Approximate values: calculated results with some random noise added.

If approximate HSE06 is used for the phosphorus–boron complex (P_Si–B_Si) in alpha-quartz silicon(IV) oxide (P3₂21, no. 154), the resulting E_bind (neutral defects, isolated defects minus complex) is 5.73 eV.
[approximate r²SCAN] The E(impurity in Ge) − E(impurity in Si) for the Ge/Si(110) heterojunction with Br incorporated interstitially at the interface (1.59×10¹⁴ per cm²) (remark: another sort of site lies lower) is about -0.2 eV.
The approximate HSE06 number for the (-/3-) charge transition level above the VBM of the yttrium–tantalum complex (Y_Zr–Ta_Hf) in ordered Hf₀.₅Zr₀.₅O₂ (Pc, no. 7, an ordered alloy) (remark: some electrons of Ta_Hf–Y_Zr(-3) may be the host's own) is 5.80 eV.
Result for the nitrogen–aluminum complex (N_O–Al_Si) in alpha-quartz silicon(IV) oxide (remark: the host may rearrange around Al_Si–N_O(+2)), approximate r²SCAN level, (2+/+) charge transition level above the VBM: about -0.23 eV.
Question: For vacancy-mediated silver diffusion on the iridium sublattice in Ir (iridium), what is the solute-vacancy binding energy (positive when binding is favorable) in approximate r²SCAN? Answer: about 0.2 eV.
The approximate HSE06 (Ansatz, on a learned potential's structure, mesh ang: 24) result for the grain boundary segregation energy per defect of a Σ3(112) grain boundary in Cu with S for its roomy atom is about -0.62 eV.
This section concerns amorphous Al0.5Hf0.5O1.5N0.17 on GaP (remark: a learned potential made the glass; this method failed its lab check), whose valence-edge offset (barrier for holes) in approximate r²SCAN with hybrid band edges is 2.15 eV.
For the E_bind (C_O⁴⁺ + Sn_In⁺ → (C_O-Sn_In)⁵⁺, isolated defects minus complex) for the tin–carbon complex (Sn_In–C_O) in bixbyite diindium trioxide (Ia-3, no. 206) (remark: C_O–Sn_In(+5) may not be converged; the host may rearrange around C_O(+4)), the approximate PBE0 value is -0.5 eV.
Note that the approximate r²SCAN+rVV10 with HSE06 band edges barrier height for holes going from GaSb to Cu₂O for F-43m GaSb(110) on Pn-3m Cu2O(110) is about 1.29 eV.
With approximate r²SCAN, the upper-bound migration energy E_m parallel to the (0 0 1) plane for vacancy-mediated chlorine diffusion on the oxygen sublattice in β-gallium sesquioxide (+1 charge state) is 4.49 eV.
[approximate r²SCAN] The E_mig for 3D diffusion for vacancy-mediated molybdenum diffusion on the silver sublattice in Ag (metallic silver) is 0.8 eV.
Turning to the vacancy–hafnium complex (Vac_La–Hf_La) in hexagonal lanthanum sesquioxide (remark: the host may rearrange around v_La(0)), the approximate PBE0 E_bind (Hf_La⁺ + Vac_La⁰ → (Hf_La-Vac_La)⁺, isolated defects minus complex) amounts to 0.63 eV.
Based on approximate r²SCAN+rVV10, the work of interfacial separation per unit area for a film of Pd (001) on layered boron nitride-structured BN (0001) (remark: this method failed its lab check) is estimated at 0.73 J/m^2.
What does approximate r²SCAN give for the metastable acceptor ionization energy (0/-) of interstitial H next to interstitial O in bixbyite In2O3 (Ia-3)? 1.09 eV.
Modelling vacancy-mediated tungsten diffusion on the aluminum sublattice in Al (aluminium) with approximate r²SCAN, one finds that the solute-vacancy binding energy (positive when binding is favorable) is 0.15 eV.
The approximate r²SCAN prediction for the energy of the interstitial configuration in the interior of the In₀.₅Ga₀.₅As layer, measured from the primary interface site of In₀.₅Ga₀.₅As on InP(001) with H incorporated interstitially at the interface (1.43×10¹⁴ per cm²) is about -0.04 eV.
With approximate r²SCAN, the grain boundary segregation energy per defect for a Σ11(113) grain boundary in Rh with C for its tight atom is about 0.6 eV.
